Machine-learning estimates (not simulated directly).

compound  symmetry  system  functional  remark  result
orthorhombic GaMg6N4  Cmcm  neutral nitrogen vacancy defect, N-rich  ML-DFT-r2SCAN  -  energy of formation 2.63 eV
Zr6MoIr5  Cmmm  (110) surface  ML-RPBE  -  DFT (RPBE) adsorption energy for N* -1.38 eV
amorphous (SiO2)0.817(Y2O3)0.13(La2O3)0.053  -  -  ML-DFT-r2SCAN  a learned potential made the glass  formation energy per atom -3.18 eV/atom
trigonal mercury sulfide  P3221  hydrogen interstitial defect  an ML model of the study of a defect (r2SCAN+rVV10, against HSE06's band edges)  further charges may be stable  mid-gap defect formation energy in the most favourable chemical-potential limit 1.02 eV
NbIr3 contact to β-Ga2O3(001)  -  -  ML-DFT-r2SCAN  -  interfacial energy per unit area (γ_int) 2.11 J/m²
rhombohedral HgCd2O3  R-3m  rubidium incorporated on the cadmium sublattice  an ML model of the study of a defect (r2SCAN, against HSE06's band edges)  further charges may be stable  mid-gap defect formation energy in the most favourable chemical-potential limit 2.66 eV
AlAs/GaAs0.875Sb0.125 heterojunction, pseudomorphic on GaAs(110)  -  -  ML-HSE06 with spin–orbit coupling  this method failed a lab check  conduction band offset Ec(GaAs0.875Sb0.125) − Ec(AlAs) -0.08 eV
(100)-oriented monoclinic LaCeO2 surface  C2/m  -  ML-DFT-r2SCAN  -  specific surface energy 0.69 J/m²
amorphous (SiO2)0.503(B2O3)0.17(ZrO2)0.327  -  -  ML-DFT-r2SCAN  a learned potential made the glass  static dielectric constant ε0 6.99
CaAg4F6  P1  -  ML-DFT-r2SCAN  -  ΔHf -1.94 eV/atom
In0.1875Ga0.8125P/In0.375Al0.625As0.125P0.875 heterojunction, pseudomorphic on GaAs(110)  -  -  ML-HSE06 with spin–orbit coupling  this method failed a lab check  valence band offset Ev(In0.1875Ga0.8125P) − Ev(In0.375Al0.625As0.125P0.875) 0.32 eV
Ni3(GaO3)2  C2/c  -  ML-DFT-r2SCAN  without LO-TO splitting  highest optical phonon frequency at Γ 637 1/cm
amorphous Zr84Co16 oxynitride with 20% N  -  -  ML-r2SCAN+rVV10  a learned potential made the glass  dens. 5.60 g/cm3
(213)-oriented tetragonal Ba2HfSnO6 surface  P4/mmm  from the bulk band edges  ML-DFT-r2SCAN  -  IP 5.33 eV
Yb3Ge5 contact to H-terminated diamond(001)  -  -  ML-r2SCAN with HSE06 band edges  this method failed a lab check  electron Schottky barrier 3.96 eV
(110)-oriented cubic SnGeClF3 surface  P213  from the bulk band edges  ML-r2SCAN+rVV10  -  IP 6.78 eV